Neural-network predictions for known or invented materials (not first-principles results)

At the ML-r²SCAN+U level, Fe(SeO4)F [C2/c] (at 300 K) shows an isotopically pure lattice thermal conductivity of 4 W/(m K).

At the ML-r²SCAN+rVV10 level, Rb2ZrO3 [Pnma] shows a mean lattice thermal conductivity with one isotope of each element at 300 K by the Boltzmann equation in r2SCAN of 1.6 W/(m K).

At the ML-r2SCAN level, ZrAg2Sr2S5 [C2/m] (temperature: 300) shows a mean lattice thermal conductivity with one isotope of each element at 300 K by the Boltzmann equation in r2SCAN of 0.8 W/(m K).

At the ML-r2SCAN level, rubidium magnesium hydride (RbMgH3) [P42/n] shows a mean lattice thermal conductivity with one isotope of each element at 300 K by the Boltzmann equation in r2SCAN of 4 W/(m K).